Calculated results with some random noise added

With approximate HSE06, we obtain for a complex of C on the O site and Sr on the Hf site in monoclinic HfO2 (P21/c) (remark: the host may rearrange around Sr_Hf(0)) a binding energy, neutral complex from neutral partners of 5.09 eV. With approximate HSE06, we obtain for C on the N site next to Ge substituting for Ga in wurtzite GaN an energy gain upon C_N(-1) + Ge_Ga(+1) → C_N–Ge_Ga(0) of 0.88 eV. With approximate HSE06, we obtain for the nearest-neighbour configuration of C at an interstitial site and a single P atom replacing Si in 4H-SiC an energy of the +3/+2 transition above the valence band top of -0.11 eV. With approximate HSE06, we obtain for a complex of the Zn-on-Si substitution and a single Zn atom replacing Si at nearest-neighbour separation in diamond cubic Si a binding energy of the +1 complex of 1.44 eV.